These notes report only estimates from a machine-learned model of what the named methods would give, not calculations or measurements. Some random noise has been added.

Applied to a nearest-neighbor V(B)–F(As) pair in zinc-blende BAs, surrogate HSE06 hybrid DFT gives the binding energy (positive if they attract) (between neutral defects) as about 2.2 eV.
The surrogate HSE06 hybrid DFT result for the pair binding energy for neutral defects (energy released on pairing) of S on O's site next to interstitial Al in ZrSiO4 (I41/amd) is 0.0 eV.
The surrogate HSE06 hybrid DFT functional places the association energy (isolated defects minus complex) for neutral pair from neutral constituents for a Fe–S defect pair (Feᵢ–Sᵢ) in zinc blende SiGe (No. 216, long-range-ordered alloy) at 1.2 eV.
The surrogate r2SCAN meta-GGA result for the interfacial segregation energy of the Zn_i defect where V<sub>3</sub>Ge meets SiGe (110) (remark: an idealized interface) is -1.89 eV.
Next is the GaV complex in diamond cubic elemental silicon with a single Al interstitial attached, where surrogate HSE06 hybrid DFT puts the sequential binding energy (energy with which the preformed neutral cluster holds one further neutral interstitial) at 5.2 eV.
We report the surrogate r²SCAN+rVV10 relaxed interfacial work of separation for Tl (0001) in contact with TaSi<sub>2</sub> (10-11) (C40 structure) across an interface containing N at 3.4 atoms per nm² (remark: this method has passed no lab check, and failed one on pairs that react) as about 1.2 J/m².
In this work, the total binding energy (fully separated minus clustered, neutral charge states throughout) for a complex of one vacancy and one Sb and one Al on adjoining lattice sites in α-germanium at the surrogate HSE06 hybrid DFT level is about 2.4 eV.
For the bulk-to-interface segregation energy of Bi on a host lattice site at the buried interface of Cu-covered SiGe (110) (remark: an idealized interface), surrogate r2SCAN meta-GGA yields -1.5 eV.
For the relaxed work of separation of Nb (110) deposited over 3.0e14 F atoms per square centimetre on Ta<sub>2</sub>C (0001) (anti-CdI2 structure) (remark: not checked against measurements), surrogate r2SCAN meta-GGA yields 3.54 J/m².
Within surrogate r2SCAN meta-GGA, the relaxed work of separation (cost per unit area of detaching the film, with the impurity on the more favourable face) for an interface holding F at 0.85 monolayer coverage between Pd (111) and MoO<sub>2</sub> (-101) (tugarinovite structure) (remark: not checked against measurements) comes to 1.1 J/m².
For one Cl atom in an interstitial position sitting between the YIr film and the Si (001) surface (remark: an idealized interface), we find the surrogate r2SCAN meta-GGA interface segregation energy (referenced to the dopant inside the semiconductor, negative if the best interface site attracts it) to be -3.19 eV.
